monoclinic CaCuAg4 (C2/m, No. 12) was studied in ML-r²SCAN, where its R at λ = 650 nm equals 77.6 %. cubic CaSnScAu (F-43m, No. 216) was studied in ML-r²SCAN, where its R at λ = 650 nm equals 47.1 %. Within ML-r²SCAN, orthorhombic Sc3Mg4Pd4 (Immm, No. 71) is found to have a R at λ = 650 nm of 69.8 %. tetragonal YScZn4 (P4mm, No. 99) was studied in ML-r²SCAN, where its R at λ = 650 nm equals 55.8 %. Within ML-r²SCAN, LaCoSnO (P4/nmm) is found to have a R at λ = 650 nm of 40.0 %. rhombohedral Al2Pt2Sn (R-3m, No. 166) was studied in ML-r²SCAN, where its R at λ = 650 nm equals 58.3 %. monoclinic La6CoAg2 (P21/c, No. 14) was studied in ML-r²SCAN, where its R at λ = 650 nm equals 62.9 %. Within ML-r²SCAN, monoclinic LaP3Sn2 (C2/m, No. 12) is found to have a R at λ = 650 nm of 43.0 %. Within ML-r²SCAN, orthorhombic LaCu3Mn2 (Cmcm, No. 63) is found to have a R at λ = 650 nm of 59.7 %. Within ML-r²SCAN, tetragonal Cu4Au4Ga (I4/mmm, No. 139) is found to have a R at λ = 650 nm of 82.7 %. Sc3TmZn2 (P4/mmm) was studied in ML-r²SCAN, where its R at λ = 650 nm equals 49.8 %. Within ML-r²SCAN, orthorhombic Sr3Sc9Ga2 (Immm, No. 71) is found to have a R at λ = 650 nm of 53.9 %. Within ML-r²SCAN, monoclinic Rh2HfPt2 (P21/m, No. 11) is found to have a R at λ = 650 nm of 61.4 %. LaFePd6 (P4/mmm) was studied in ML-r²SCAN, where its R at λ = 650 nm equals 55.2 %. trigonal Mg2Sc3AsP2Ir2 (P-3, No. 147) was studied in ML-r²SCAN, where its R at λ = 650 nm equals 41.7 %. rhombohedral Hf8B4Se (R3m, No. 160) was studied in ML-r²SCAN, where its R at λ = 650 nm equals 48.5 %.